compound & symmetry & functional & remark & highest phonon wavenumber at q = 0 (without LO–TO splitting) [1/cm] \\
\hline
MnC4O7 & Cmcm & ML-r²SCAN+U & without LO-TO splitting & 1860 \\
Hg2ZrMn2O8 & Pmn21 & ML-r²SCAN+U & without LO-TO splitting & 744 \\
Ge2 Rh9 & Pnma & ML-r2SCAN & without LO-TO splitting & 262 \\
Mn2HF3 & P4/nmm & ML-r²SCAN+U & without LO-TO splitting & 1275 \\
C4 Mn3 Ru4 Y6 Zn3 & R3m & ML-r2SCAN & without LO-TO splitting & 719 \\
K1 O10 Pb2 Sb5 & P21/m & ML-r2SCAN & without LO-TO splitting & 724 \\
O9 Sr1 Ti4 & Pmmn & ML-r2SCAN & without LO-TO splitting & 920 \\
Sr3(PO4)2 & P21/c & ML-r2SCAN & without LO-TO splitting & 1105 \\
O11 V4 Zn1 & C2/m & ML-HSEsol & without LO-TO splitting & 1072 \\
Ca1 Cs2 O8 Rb4 Te1 V2 & P-3m1 & ML-r2SCAN & without LO-TO splitting & 907 \\
F4 Sb1 Tl1 & Pmm2 & ML-r2SCAN & without LO-TO splitting & 530 \\
Co6 Si1 Ta6 & R-3m & ML-r2SCAN & without LO-TO splitting & 389 \\
Al1 S1 Sb1 Si1 & P3m1 & ML-r²SCAN+rVV10 & without LO-TO splitting & 492 \\
Ge2 P2 Sr1 & P42mc & ML-r²SCAN+rVV10 & without LO-TO splitting & 370 \\
FeO(OH) & Pnma & ML-r²SCAN+U & without LO-TO splitting & 3355 \\
In3 Zn11 & Immm & ML-r2SCAN & without LO-TO splitting & 209 \\